The (110) face of GeS (space group Fm-3m) was studied in ML-RPBE, where its RPBE adsorption energy of OH equals 0.58 eV.
Within ML-r2SCAN and HSE06, Mg5O2(AsO4)2 (space group P-1) is found to have a clamped-ion dielectric permittivity ε(∞) of 2.74.
Within an ML model of the study of a defect (r2SCAN+rVV10, against HSE06's band edges), a F interstitial in Ag2HgGeTeSe3 (space group Cm) (remark: further charges may be stable) is found to have an E_form (mid-gap Fermi level, growth conditions favoring the defect) of 0.86 eV.
Within ML-r2SCAN+D3, a-Ge15Si26S59 (remark: a learned potential made the glass) is found to have a form. energy of -0.46 eV/atom.
Within ML-r2SCAN, amorphous 39.1Al2O3·34.8La2O3·26.1SiO2 (remark: a learned potential made the glass) is found to have a form. energy of -3.37 eV/atom.
A N atom occupying a S lattice site in gallium sulfide (GaS) (space group P63/mmc) was studied in ML-r2SCAN+rVV10 with HSE06 band edges (remark: further charges may be stable), where its charge-state transition level (0/−) referenced to the VBM equals 0.58 eV.
amorphous 68.6Al2O3·21.9B2O3·9.5SiO2 was studied in ML-r2SCAN with HSE06's shift (remark: a learned potential made the glass; this method failed a lab check), where its predicted Eg (Tauc) equals 6.11 eV.
Within ML-r2SCAN, Al and Ni on each other's sites in Y3NiAlS7 (space group P63) (charge: 0) is found to have a formation energy of a pair of neighbouring anti-site defects of 1.35 eV.
PbB2O4 (space group Pccn) was studied in ML-r2SCANh (remark: without LO-TO splitting), where its highest Γ-point phonon frequency equals 1359 cm⁻¹.
Within ML-r2SCAN with HSE06 band edges, a Ca atom occupying an Y lattice site in YPO4 (space group I41/amd) (remark: further charges may be stable) is found to have a charge-state transition level (0/−) referenced to the VBM of 1.15 eV.
Within ML-RPBE, the (31-1) surface of Ti2Nb2O3 (space group C2/m) is found to have an oxygen adsorption energy calculated with the RPBE functional of -2.07 eV.
AgMnGeSe4 (space group Imma) was studied in ML-r2SCAN, where its K0 equals 64 GPa.
Within ML-r2SCAN+rVV10, the (01-12) face of NaRh(CO3)2 (space group R-3) is found to have an ionization potential (IP) of 6.49 eV.
Ca2Al6CoAu7 (space group P-1) was studied in ML-r2SCAN, where its heat of formation equals -0.56 eV/atom.
Within ML-r2SCAN+rVV10 with HSE06 band edges, RuGa2(001) covered by lead fluoride (110) is found to have a hole barrier from PbF2 into RuGa2 of -3.69 eV.
Within ML-HSE06, O vacancy in LiLa2YTa2O8F4 (space group P-1) (remark: further charges may be stable) is found to have a charge-state transition level (+/0) referenced to the VBM of 4.52 eV.
monolayer α-In2Se3 (tetrahedral indium down) on a magnesium(10-10) electrode was studied in ML-r2SCAN+rVV10 with HSE06 band edges (remark: this method failed a lab check), where its ΦBn equals 0.01 eV.
The (101) surface of In3CuS (space group Pnma) was studied in ML-r2SCAN, where its surface energy γ equals 0.41 J m⁻².
Sn solute in hcp Co at 600 K was studied in ML-r2SCAN, where its ΔG_seg at grain boundaries equals -0.56 eV.
Sr2Fe5NiAs14 (space group I-4m2) was studied in ML-PBEsol+SOC, where its ρ(300 K) equals 116 micro-ohm cm.
Within ML-r2SCAN+U and HSE06, K3LiZr2Fe2O8 (space group I-43m) is found to have a static dielectric constant κ of 17.5.
A N atom occupying an O lattice site in YCuTeO (space group P21/c) was studied in ML-r2SCAN with HSE06 band edges (remark: further charges may be stable), where its charge-state transition level (0/−) referenced to the VBM equals 0.00 eV.
Within ML-r2SCAN+rVV10 with HSE06 band edges, the strontium fluoride (111) (fluorite structure)–CuZn(110) interface is found to have a ΦBn of 3.59 eV.
aluminum thallium indium fluoride (Al4Tl3InF16) (space group P-3c1) was studied in ML-r2SCAN, where its K0 equals 39.1 GPa.
Within ML-r2SCAN+U, Be4Al5V3O16 (space group Pm) (remark: without LO-TO splitting) is found to have a highest Γ-point phonon frequency of 912 cm⁻¹.
Within ML-r2SCAN, bismuth chromium molybdenum oxide (Bi2CrMoO6) (space group R3) (remark: without LO-TO splitting) is found to have a highest Γ-point phonon frequency of 666 cm⁻¹.
La3AuGeS7 (space group P63) was studied in ML-r2SCAN, where its static dielectric constant κ equals 15.9.
monolayer bismuth telluride on a tin(101) electrode was studied in ML-r2SCAN+rVV10 with HSE06 band edges (remark: this method failed a lab check), where its ΦBn equals -0.65 eV.
Bi(0001) on LaAlO3(10−14) (rhombohedral perovskite structure) was studied in ML-r2SCAN+rVV10 with HSE06 band edges, where its ΦBn equals 1.85 eV.
Within ML-r2SCAN+rVV10, Gd2Ga2SbP3 (space group P-1) is found to have a predicted band gap of 0.06 eV.
Within ML-r2SCAN with HSE06 band edges, Al on Hg's site in CsHgSb (space group Pbca) (remark: further charges may be stable) is found to have a charge-state transition level (0/−) referenced to the VBM of 0.86 eV.
intermetallic Ga3Ni9Pt10 (space group P1) was studied in ML-r2SCAN, where its αV/3 at room temperature equals 11.0 ppm/°C.